# Neural-network predictions for materials that may not exist (not first-principles results)

With ML-r2SCAN+rVV10, we obtain for a-Si0.73S0.19P0.08 (remark: a learned potential made the glass) a mass per unit volume of 2.77 g/cm^3. Calculations on Ni0.5Fe0.29Hf0.12B0.09 metallic glass with ML-r2SCAN (remark: a learned potential made the glass) yield a mass per unit volume of 9.58 g/cm^3. Calculations on amorphous Ta62Ga38 oxide with ML-r2SCAN+rVV10 (remark: a learned potential made the glass) yield a mass per unit volume of 6.73 g/cm^3. Calculations on Fe0.58B0.37Hf0.05 metallic glass with ML-r2SCAN (remark: a learned potential made the glass) yield a mass per unit volume of 7.73 g/cm^3. Calculations on amorphous As7Ge2Sn2Se89 with ML-r2SCAN+rVV10 (remark: a learned potential made the glass) yield a mass per unit volume of 4.27 g/cm^3. Calculations on amorphous silicon lanthanum barium oxynitride (La/(Si+La+Ba) = 0.13, Ba/(Si+La+Ba) = 0.06, N/(N+O) = 0.52) with ML-r2SCAN+rVV10 (remark: a learned potential made the glass) yield a mass per unit volume of 3.59 g/cm^3. Calculations on amorphous Te88Sc12 oxide with ML-r2SCAN+rVV10 (remark: a learned potential made the glass) yield a mass per unit volume of 5.37 g/cm^3. Calculations on a-Si0.51Nb0.26Ge0.23O2.13 with ML-r2SCAN+rVV10 (remark: a learned potential made the glass) yield a mass per unit volume of 3.04 g/cm^3. With ML-r2SCAN+rVV10, we obtain for amorphous germanium boron oxynitride (B/(Ge+B) = 0.36, N/(N+O) = 0.62) (remark: a learned potential made the glass) a mass per unit volume of 3.80 g/cm^3. Calculations on a-Si0.59Zr0.21B0.14Al0.06O1.9 with ML-r2SCAN+rVV10 (remark: a learned potential made the glass) yield a mass per unit volume of 2.81 g/cm^3. Calculations on a-Se0.38Si0.25Pb0.24Sb0.13 with ML-r2SCAN+rVV10 (remark: a learned potential made the glass) yield a mass per unit volume of 5.21 g/cm^3. Calculations on amorphous Hf68Si21Sc11 oxide with ML-r2SCAN+rVV10 (remark: a learned potential made the glass) yield a mass per unit volume of 7.41 g/cm^3. Calculations on amorphous strontium hafnium zirconium oxynitride (Hf/(Sr+Hf+Zr) = 0.2, Zr/(Sr+Hf+Zr) = 0.1, N/(N+O) = 0.43) with ML-r2SCAN+rVV10 (remark: a learned potential made the glass) yield a mass per unit volume of 5.40 g/cm^3. Calculations on a-B0.48Zn0.41P0.11O1.41 with ML-r2SCAN+rVV10 (remark: a learned potential made the glass) yield a mass per unit volume of 3.45 g/cm^3. With ML-r2SCAN+rVV10, we obtain for a-Si0.78W0.22O2.22 (remark: a learned potential made the glass) a mass per unit volume of 3.17 g/cm^3. Calculations on a-Ge0.87Zr0.07Hf0.06Ox with ML-r2SCAN+rVV10 (remark: a learned potential made the glass) yield a mass per unit volume of 4.04 g/cm^3. With ML-r2SCAN+rVV10, we obtain for a-Si0.58Mg0.27Sr0.15O1.58 (remark: a learned potential made the glass) a mass per unit volume of 2.93 g/cm^3. Calculations on a-Al0.51Sr0.2Ti0.17Hf0.12O1.54 with ML-r2SCAN+rVV10 (remark: a learned potential made the glass) yield a mass per unit volume of 4.37 g/cm^3. Calculations on amorphous Al55Si39Ge6 oxide with ML-r2SCAN+rVV10 (remark: a learned potential made the glass) yield a mass per unit volume of 2.82 g/cm^3. With ML-r2SCAN+rVV10, we obtain for a-As-Ag (25 at.% Ag, balance As) (remark: a learned potential made the glass) a mass per unit volume of 6.22 g/cm^3. With ML-r2SCAN+rVV10, we obtain for amorphous Zr40Pb37Nb13W10 oxide (remark: a learned potential made the glass) a mass per unit volume of 6.48 g/cm^3. Calculations on a-Zn0.47Hf0.37Sn0.16O1.53 with ML-r2SCAN+rVV10 (remark: a learned potential made the glass) yield a mass per unit volume of 7.49 g/cm^3. With ML-r2SCAN+rVV10, we obtain for a-Se0.4Te0.39Ge0.17As0.04 (remark: a learned potential made the glass) a mass per unit volume of 4.85 g/cm^3. With ML-r2SCAN, we obtain for W0.85Si0.15 metallic glass (remark: a learned potential made the glass) a mass per unit volume of 16.65 g/cm^3.